Estimated by a model fitted to DFT

{"compound": "wurtzite AlN", "system": "Ag_Al-Si_N complex", "method": "ML-predicted HSE06", "remark": "shallow levels aren't counted", "+1/0 thermodynamic level (from VBM) [eV]": 2.35}
{"compound": "zinc-blende Si0.5Ge0.5", "space_group": "F-43m", "system": "defect pair of Si-site vanadium and Ge-site B, ordered alloy phase", "method": "ML-HSE06", "Eb (isolated defects minus complex) for B_Ge′ + vanadium_Si^• ⇌ (B_Ge-vanadium_Si)^× [eV]": 0.34}
{"compound": "alpha-quartz germania", "space_group": "P3₁21", "system": "defect pair of an interstitial vanadium atom and Se on the O site", "method": "ML-predicted DFT-HSE06", "remark": "shallow levels aren't counted", "(0/-1) CTL above the VBM [eV]": 5}
{"compound": "bixbyite In2O3", "space_group": "Ia-3", "system": "nearest-neighbour pair of one Mn atom in an interstitial position and the V_O defect", "method": "surrogate HSE06", "energy lowering upon pairing, v_O(+2) + Mn_i(+4) → v_O–Mn_i(+6) [eV]": -2.15}
{"compound": "monoclinic HfO2", "space_group": "P21/c", "system": "Cu on Hf's site next to a vacancy of O", "method": "ML-estimated HSE06", "binding energy for Cu_Hf(-2) + v_O(+2) → Cu_Hf–v_O(0) [eV]": 2.25}
{"compound": "silicon", "system": "vacancy-assisted Bi on Si sites (with V_Si), q = -2", "method": "ML-predicted r2SCAN", "activation energy for migration [eV]": 1.82}
{"compound": "α-quartz SiO2", "space_group": "P3221", "system": "N on O's site next to interstitial Cu", "method": "ML-HSE06", "binding energy (positive if they attract) (Fermi level at mid-gap) [eV]": 2.01}
{"compound": "GaAs", "system": "Fe interstitial, q = 0, zinc-blende", "method": "estimated r2SCAN", "activation energy for migration [eV]": 0.55}
{"compound": "cubic Y2O3", "space_group": "Ia-3", "system": "interstitial Co atom directly beside an empty O lattice site", "method": "ML-predicted HSE06", "neutral-state association energy [eV]": 0.67}
{"compound": "4H-SiC", "system": "single Ge atom replacing Si in the first coordination shell of Sr on the C sublattice", "method": "estimated HSE06", "binding energy for Ge_Si(0) + Sr_C(-1) → Ge_Si–Sr_C(-1) [eV]": 0.27}
{"compound": "alpha-GaN", "system": "Y_Ga-H_i complex", "method": "ML-estimated HSE06", "remark": "shallow levels aren't counted", "+1/-1 transition level relative to the CBM (downward) [eV]": 0.37}
{"compound": "ZrSiO4", "space_group": "I41/amd", "system": "0 state of interstitial S atoms, zircon-type", "method": "estimated r2SCAN", "migration barrier [eV]": 0.48}